Estimates for ideal, clean interfaces

With estimated r²SCAN+rVV10, we obtain for Ti5Se4(110) [I4/m]/Ta3B2(100) [P4/mbm] an interfacial work of separation of 2.16 J m⁻². With estimated r²SCAN+rVV10, we obtain for YAg(100) [Pm-3m]/TaON(100) [P21/c] (remark: this method failed a lab check: work of separation) an interfacial work of separation of 3.38 J m⁻². Calculations on AuSn(10-11) [P63/mmc]/AuZn(100) [Pm-3m] with estimated r²SCAN+rVV10 yield an interfacial work of separation of 2.1 J m⁻². Calculations on Mg(0001) deposited on monoclinic tungsten trioxide-type WO3(−101) with estimated r²SCAN+rVV10 (remark: this method failed a lab check: a work of adhesion's change between two substrates) yield an interfacial work of separation of 1.66 J m⁻². With estimated r²SCAN+rVV10, we obtain for P63/mmc AuSn(10-10) on Pnma Sr2Sn(001) (remark: this method failed a lab check: work of separation) an interfacial work of separation of 1.49 J m⁻². With estimated r²SCAN+rVV10, we obtain for Co2FeAl(110) [Fm-3m]/MoO3(100) [Pnma] (remark: this method failed a lab check: work of separation) an interfacial work of separation of 1.51 J m⁻². With estimated r²SCAN+rVV10, we obtain for Y2C(0001) [R-3m]/Mo(100) [Im-3m] an interfacial work of separation of 2.89 J m⁻². Calculations on Au(111) [Fm-3m]/SrBi2O4(100) [C2/m] with estimated r²SCAN+rVV10 (remark: this method failed a lab check: work of separation) yield an interfacial work of separation of 0.55 J m⁻². With estimated r²SCAN+rVV10, we obtain for I4/mcm Hf2Si(211) on Pm-3m RuAl(110) an interfacial work of separation of 4.38 J m⁻². Calculations on PdGe(011) [Pnma]/TaAs(001) [I41md] with estimated r²SCAN+rVV10 yield an interfacial work of separation of 3.28 J m⁻². Calculations on CoPt(001) [P4/mmm]/BiCuS2(001) [Pnma] with estimated r²SCAN+rVV10 (remark: this method failed a lab check: work of separation) yield an interfacial work of separation of 2.56 J m⁻². With estimated r²SCAN+rVV10, we obtain for PdCoO2(01-12) [R-3m]/CaNb2O4(010) [Pbcm] (remark: this method failed a lab check: work of separation) an interfacial work of separation of 1.51 J m⁻². With estimated r²SCAN+rVV10, we obtain for Pd3Sn(100) [Pm-3m]/SrF2(110) [Fm-3m] (remark: this method failed a lab check: work of separation) an interfacial work of separation of 0.55 J m⁻². With estimated r²SCAN+rVV10, we obtain for NaLuS2(10-14) [R-3m]/Cu2CdSnS4(001) [I-42m] an interfacial work of separation of 0.79 J m⁻². With estimated r²SCAN+rVV10, we obtain for P6/mmm SrAg5(0001) on I4/mmm MoSi2(101) an interfacial work of separation of 2.34 J m⁻². Calculations on Ag(111) [Fm-3m]/V3Si(111) [Pm-3n] with estimated r²SCAN+rVV10 yield an interfacial work of separation of 2.55 J m⁻². Calculations on Pd7Se2(001) [P21/c]/CaSnO3(100) [Pnma] with estimated r²SCAN+rVV10 (remark: this method failed a lab check: work of separation) yield an interfacial work of separation of 1.25 J m⁻². With estimated r²SCAN+rVV10, we obtain for Hf5Si3(10-10) [P63/mcm]/Nd(0001) [P63/mmc] an interfacial work of separation of 2.8 J m⁻². Calculations on NiF2(100) [P42/mnm]/AlNbO4(20-1) [C2/m] with estimated r²SCAN+rVV10 yield an interfacial work of separation of 0.68 J m⁻². With estimated r²SCAN+rVV10, we obtain for Fd-3m ZrW2(110) on Fd-3m La2Zr2O7(110) (remark: this method failed a lab check: work of separation) an interfacial work of separation of 1.58 J m⁻². With estimated r²SCAN+rVV10, we obtain for P42/nmc Nb4O5(201) on P-3m1 HfSe2(0001) (remark: this method failed a lab check: work of separation) an interfacial work of separation of 0.65 J m⁻². Calculations on NbAs(103) [I41md]/CoSi2(110) [Fm-3m] with estimated r²SCAN+rVV10 yield an interfacial work of separation of 2.43 J m⁻². With estimated r²SCAN+rVV10, we obtain for La(001) deposited on rock salt-type TiC(001) (remark: this method has passed no lab check, and failed one on pairs that react) an interfacial work of separation of 2.17 J m⁻². With estimated r²SCAN+rVV10, we obtain for WB(112) [I41/amd]/CaCl2(110) [Pnnm] (remark: this method failed a lab check: work of separation) an interfacial work of separation of 0.56 J m⁻². Calculations on CaSe(100) [Fm-3m]/Si3N4(10-10) [P63/m] with estimated r²SCAN+rVV10 yield an interfacial work of separation of 1.23 J m⁻². With estimated r²SCAN+rVV10, we obtain for Pt2B(10-10) [P63/mmc]/Co(110) [Fm-3m] an interfacial work of separation of 4.07 J m⁻². Calculations on ThSe(100) [Fm-3m]/YGa2(10-11) [P6/mmm] with estimated r²SCAN+rVV10 yield an interfacial work of separation of 1.41 J m⁻². With estimated r²SCAN+rVV10, we obtain for Cu3Au(111) on Ni2B(112) (CuAl2 structure) (remark: this method has passed no lab check, and failed one on pairs that react) an interfacial work of separation of 3.46 J m⁻². With estimated r²SCAN+rVV10, we obtain for NiAs(10-11) [P63/mmc]/Ta2C(10-10) [P-3m1] an interfacial work of separation of 4.43 J m⁻². With estimated r²SCAN+rVV10, we obtain for PbSb2O6(11-20) [P-31m]/Sr2Si(100) [Pnma] an interfacial work of separation of 2.2 J m⁻². With estimated r²SCAN+rVV10, we obtain for TbZn(110) [Pm-3m]/RbH(100) [Fm-3m] (remark: this method failed a lab check: work of separation) an interfacial work of separation of 0.77 J m⁻². Calculations on Pbam Y4C5(010) on Pnma CaH2(100) with estimated r²SCAN+rVV10 (remark: this method failed a lab check: work of separation) yield an interfacial work of separation of 1.89 J m⁻².